Estimated by a model fitted to DFT

Within surrogate r2SCAN+rVV10, α-SeO2(100) deposited on rhombohedral BiI3(01-12) is found to have a work of separation (WoS) of 0.23 J m⁻².
orthorhombic Ti6Ge5(010) deposited on cubic SrN2O6(110) was studied in surrogate r2SCAN+rVV10 (remark: this method failed a lab check: work of separation), where its work of separation (WoS) equals 2.97 J m⁻².
Within surrogate r2SCAN+rVV10, cubic NdB6(111) deposited on C40 TaGe2(0001) is found to have a work of separation (WoS) of 2.29 J m⁻².
Within surrogate r2SCAN+rVV10, Fe(110) on Y2SiO5(−111) (X2 oxyorthosilicate structure) (remark: this method failed a lab check: a work of adhesion's change between two substrates) is found to have an interfacial cleavage energy of 1.38 J m⁻².
hexagonal FeSn(20-21) deposited on trigonal BaMg2P2(10-11) was studied in surrogate r2SCAN+rVV10 (remark: this method failed a lab check: work of separation), where its work of separation (WoS) equals 0.83 J m⁻².
Pm-3n V3Sb(110) on P42/mnm RuIn3(101) was studied in surrogate r2SCAN+rVV10 (remark: this method failed a lab check: work of separation), where its work of separation (WoS) equals 3.95 J m⁻².
Pm-3m LaZn(110) on Pm-3m PdCu3(100) was studied in surrogate r2SCAN+rVV10, where its work of separation (WoS) equals 2.99 J m⁻².
Within surrogate r2SCAN+rVV10, tetragonal Ta2B(101) deposited on cubic AuZn(110) is found to have a work of separation (WoS) of 3.4 J m⁻².
Within surrogate r2SCAN+rVV10, trigonal Nd2O2Se(0001) deposited on rhombohedral NaErS2(0001) is found to have a work of separation (WoS) of 0.53 J m⁻².
Within surrogate r2SCAN+rVV10, tetragonal MoSi2(101) deposited on orthorhombic Zr3AlN(010) is found to have a work of separation (WoS) of 4.25 J m⁻².
cubic ZrRu(111) deposited on orthorhombic CuTe(001) was studied in surrogate r2SCAN+rVV10, where its work of separation (WoS) equals 2.27 J m⁻².
Within surrogate r2SCAN+rVV10, body-centered tetragonal In(001) deposited on cubic HoTe(100) is found to have a work of separation (WoS) of 1 J m⁻².
hcp Er(10-10) deposited on rutile IrO2(101) was studied in surrogate r2SCAN+rVV10, where its work of separation (WoS) equals 5.9 J m⁻².
fcc Rh(100) deposited on perovskite CaSnO3(100) was studied in surrogate r2SCAN+rVV10 (remark: this method failed a lab check: work of separation), where its work of separation (WoS) equals 2.48 J m⁻².
Within surrogate r2SCAN+rVV10, P3221 SiO2(01-11) on Ibam Ba2ZnBi2(010) is found to have a work of separation (WoS) of 1.05 J m⁻².
Within surrogate r2SCAN+rVV10, cubic FeNi3(100) deposited on orthorhombic NiGe(011) is found to have a work of separation (WoS) of 3.26 J m⁻².
tetragonal PdHg(111) deposited on orthorhombic Ca2Sn(100) was studied in surrogate r2SCAN+rVV10 (remark: this method failed a lab check: work of separation), where its work of separation (WoS) equals 2.15 J m⁻².
Pmmn Cu3Al(100) on Pm-3m YAg(100) was studied in surrogate r2SCAN+rVV10, where its work of separation (WoS) equals 2.84 J m⁻².
Within surrogate r2SCAN+rVV10, fcc Pd(111) deposited on hexagonal Si3N4(0001) (remark: this method failed a lab check: work of separation) is found to have a work of separation (WoS) of 3.04 J m⁻².
P4/mmm MnPt(001) on C2/m CuAl(001) was studied in surrogate r2SCAN+rVV10, where its work of separation (WoS) equals 3.66 J m⁻².
I-42d CuInS2(110) on Pnma CaSnO3(001) was studied in surrogate r2SCAN+rVV10, where its work of separation (WoS) equals 1.23 J m⁻².
tetragonal TaO2(100) deposited on cubic TiW(110) [bcc (110)] was studied in surrogate r2SCAN+rVV10, where its work of separation (WoS) equals 2.81 J m⁻².
Within surrogate r2SCAN+rVV10, α-Ti3AlC2(0001) deposited on orthorhombic HfTe5(010) is found to have a work of separation (WoS) of 2.24 J m⁻².
P6/mmm SrAg5(10-10) on C2/m Pt3Si(11-1) was studied in surrogate r2SCAN+rVV10, where its work of separation (WoS) equals 2.54 J m⁻².